Estimated by a model fitted to DFT

ML-r2SCAN+rVV10 predicts that orthorhombic HfSi(001)/orthorhombic Nb2B3(010) has a work of separation of 3.7 J/m².